Estimates from a network trained on simulations for real and hypothetical materials (not calculations):

Task: estimate the ML-r2SCAN meta-GGA result for RbNpN2 (C2/m, #12).
Answer: mean electron effective mass 3.1 m_e

Q: What does ML-r²SCAN+U give for Sc4MoSeO11 (F-43m)?
A: The mean electron effective mass is 4.1 m_e.

Q: What does ML-r²SCAN+rVV10 give for C4H8N2O6U (C2/c)?
A: The mean electron effective mass is 41 m_e.

Q: What does ML-r²SCAN+rVV10 give for TlLa5Se8 (I-4, #82)?
A: The mean electron effective mass is 0.87 m_e.